# Properties predicted by machine learning for possibly hypothetical materials (not calculations)

Q: What does ML-r2SCAN+rVV10 give for RbLaS₂ [R3̄m] (at 300 kelvin)?
A: The heat-capacity-weighted anharmonic linewidth-to-frequency ratio in percent is 1.77.

Task: estimate the ML-r2SCAN meta-GGA result for Gd15BiO24 [R3] (at 300 K).
Answer: heat-capacity-weighted anharmonic linewidth-to-frequency ratio in percent 2.45

Task: estimate the ML-r2SCAN meta-GGA result for CsKMgF4 [Pmma] (at 300 K).
Answer: heat-capacity-weighted anharmonic linewidth-to-frequency ratio in percent 4.77

Task: estimate the ML-r2SCAN+rVV10 result for SrCuCdSnTe$_4$ [I$\bar{4}$, tetragonal] (300 K).
Answer: heat-capacity-weighted anharmonic linewidth-to-frequency ratio in percent 5.70

Task: estimate the ML-r2SCAN meta-GGA result for K$_2$PtS$_2$ [Immm, orthorhombic] (300 K).
Answer: heat-capacity-weighted anharmonic linewidth-to-frequency ratio in percent 2.08

Q: What does ML-r2SCAN+rVV10 give for CsMgReBr$_6$ [R$\bar{3}$m, rhombohedral] (300 K)?
A: The heat-capacity-weighted anharmonic linewidth-to-frequency ratio in percent is 4.62.

Q: What does ML-r2SCAN meta-GGA give for K$_2$TiSi$_6$O$_{15}$ [P2$_1$, monoclinic] (300 K)?
A: The heat-capacity-weighted anharmonic linewidth-to-frequency ratio in percent is 4.45.

Task: estimate the ML-r2SCAN meta-GGA result for RaSrTa$_2$O$_7$ [Immm, orthorhombic] (300 K).
Answer: heat-capacity-weighted anharmonic linewidth-to-frequency ratio in percent 2.87

Task: estimate the ML-r2SCAN meta-GGA result for BaCa$_2$Tl$_2$SiF$_{12}$ [P3m1, trigonal] (300 K).
Answer: heat-capacity-weighted anharmonic linewidth-to-frequency ratio in percent 7.87

Task: estimate the ML-r2SCAN+rVV10 result for Ga2TeSe2 [I41md] (at 300 K).
Answer: heat-capacity-weighted anharmonic linewidth-to-frequency ratio in percent 1.16

Task: estimate the ML-r2SCAN+U result for CdZrO$_3$ [Cmcm, orthorhombic] (300 K).
Answer: heat-capacity-weighted anharmonic linewidth-to-frequency ratio in percent 5.11

Task: estimate the ML-r2SCAN meta-GGA result for Li4Ni5O12 [C2/c] (at 300 K).
Answer: heat-capacity-weighted anharmonic linewidth-to-frequency ratio in percent 1.18

Q: What does ML-r2SCAN+rVV10 give for YTeI [C2/m, monoclinic] (300 K)?
A: The heat-capacity-weighted anharmonic linewidth-to-frequency ratio in percent is 1.33.

Task: estimate the ML-r2SCAN meta-GGA result for KGd$_2$CuS$_4$ [Cmcm, orthorhombic] (300 K).
Answer: heat-capacity-weighted anharmonic linewidth-to-frequency ratio in percent 2.32

Task: estimate the ML-r2SCAN meta-GGA result for CsCoC$_4$O$_4$ [I$\bar{4}$, tetragonal] (300 K).
Answer: heat-capacity-weighted anharmonic linewidth-to-frequency ratio in percent 6.57

Q: What does ML-r2SCAN meta-GGA give for NbO(AsO$_4$) [Pna2$_1$, orthorhombic] (300 K)?
A: The heat-capacity-weighted anharmonic linewidth-to-frequency ratio in percent is 3.98.

Q: What does ML-r2SCAN meta-GGA give for LiCaPS4 [I41/acd] (at 300 K)?
A: The heat-capacity-weighted anharmonic linewidth-to-frequency ratio in percent is 3.98.

Task: estimate the ML-r2SCAN+rVV10 result for Y$_2$SeS$_2$ [R$\bar{3}$m, rhombohedral] (300 K).
Answer: heat-capacity-weighted anharmonic linewidth-to-frequency ratio in percent 1.45

Q: What does ML-r2SCAN+rVV10 give for InGaTeS$_2$ [I4$_1$md, tetragonal] (300 K)?
A: The heat-capacity-weighted anharmonic linewidth-to-frequency ratio in percent is 1.56.

Q: What does ML-r2SCAN meta-GGA give for K$_3$Y$_2$ScS$_6$ [C2, monoclinic] (300 K)?
A: The heat-capacity-weighted anharmonic linewidth-to-frequency ratio in percent is 1.66.

Q: What does ML-r2SCAN+U give for TiFe$_2$(PO$_4$)$_2$ [P2$_1$/c, monoclinic] (300 K)?
A: The heat-capacity-weighted anharmonic linewidth-to-frequency ratio in percent is 1.88.

Task: estimate the ML-r2SCAN+U result for Cu$_2$MoO$_5$ [C2/c, monoclinic] (300 K).
Answer: heat-capacity-weighted anharmonic linewidth-to-frequency ratio in percent 5.29

Q: What does ML-r2SCAN meta-GGA give for AlOF [Pnma, orthorhombic] (300 K)?
A: The heat-capacity-weighted anharmonic linewidth-to-frequency ratio in percent is 1.87.

Q: What does ML-r2SCAN meta-GGA give for Zn$_4$Te$_3$S [R3m, rhombohedral] (300 K)?
A: The heat-capacity-weighted anharmonic linewidth-to-frequency ratio in percent is 1.66.